Machine-learning estimates, not calculations

| formula | symmetry | case | functional | remark | result |
|---|---|---|---|---|---|
| zinc-blende GaAs | - | Cu on Ga's site next to Nb on Ga's site | surrogate HSE06 | shallow levels aren't counted | transition level below conduction band (+1/0) 1.24 eV |
| zinc-blende InP | - | nearest-neighbor pair of Si on the In site and Ga in place of one P atom | surrogate HSE06 | - | binding energy associated with Ga_P(0) + Si_In(+1) → Ga_P–Si_In(+1) 0.57 eV |
| wurtzite GaN | P63mc | complex of the fluorine interstitial and the vanadium interstitial | ML-HSE06 | - | binding energy E_b ((F_i-vanadium_i)^0 from F_i^-1 + vanadium_i^+1, positive means attraction) 1.07 eV |
| rutile TiO2 | - | Nb_Ti-Co_i pair | surrogate HSE06 | shallow levels aren't counted | thermodynamic +3/+2 level above the valence band 2.19 eV |
| monoclinic ZrO2 | P21/c | nearest-neighbor pair of a Cu interstitial and a Cl_O substitution | estimated HSE06 | shallow levels aren't counted | ε(+3/+2) − E_V 2.06 eV |
| β-Ga2O3 | - | Mg on the Ga site next to substitutional Re on the Ga sublattice | ML-predicted HSE06 | - | pair binding energy (Mg_Ga(-1) + Re_Ga(+4) → Mg_Ga–Re_Ga(+3)) 1.39 eV |
| rutile GeO2 | P42/mnm | In occupying one Ge site immediately neighbouring the N_i defect | estimated HSE06 | - | complex binding energy for total charge +1 1.09 eV |
| rutile SnO2 | P42/mnm | nickel interstitial paired with interstitial tin | ML-estimated HSE06 | - | binding energy (positive if they attract) (Ni_i(+2) + Sn_i(+2) → Ni_i–Sn_i(+4)) -0.58 eV |